ML-r²SCAN predicts that LaPb₂IrO₆ [No. 14] has an energy of formation of -1.70 eV per atom.
ML-r2SCAN, quasi-harmonic to first order predicts that cesium azide [No. 140] has a mean linear thermal expansion at 300 K by r2SCAN of 39.7 10⁻⁶/K.
ML-r2SCAN+rVV10 predicts that amorphous In67Sb16Sn13Al4 oxide (remark: a learned potential made the glass) has a formation energy of -1.82 eV/atom.
ML-r2SCAN+rVV10 predicts that RbCs2InAs2 [Cmce] has a mean lattice thermal conductivity with one isotope of each element at 300 K by the Boltzmann equation in r2SCAN of 0.51 W/(m K).